Machine-learning estimates, not calculations

* monoclinic HfO2, N at an O site beside N at an O site: ML-predicted HSE06 binding energy with pair and constituents neutral 1.63 eV
* wurtzite GaN, carbon replacing a nitrogen atom next to substitutional potassium on the gallium sublattice: ML-predicted HSE06 binding energy (positive if they attract) (C_N(+3) + K_Ga(+1) → C_N–K_Ga(+4)) 4.21 eV
* 4H-SiC, In_C substitutional defect next to B on the C sublattice: ML-HSE06 energy gain upon B_C(0) + In_C(+1) → B_C–In_C(+1) 1.53 eV
* β-Ga2O3 [C2/m], substitutional Nb on the Ga site in the first coordination shell of one S atom in place of a host O atom: surrogate HSE06 binding energy with the Fermi level at the host's own trapped hole's level -1.99 eV
* diamond cubic Si, nearest-neighbor pair of an As atom occupying a Si site and an Ag_Si substitution: ML-predicted HSE06 binding energy of the complex formed via Ag_Si(-2) + As_Si(+1) → Ag_Si–As_Si(-1) 1.35 eV
* wurtzite AlN [P63mc], interstitial K in the first coordination shell of C on the N sublattice: surrogate HSE06 defect-pair binding energy for C_N(+3) + K_i(+1) → C_N–K_i(+4) -0.42 eV
* alpha-quartz SiO2 [P3221], nearest-neighbor pair of a Li atom at an interstitial site and Ba at a Si site: estimated HSE06 complex binding energy, Ba_Si(-2) + Li_i(+1) → Ba_Si–Li_i(-1) 2.91 eV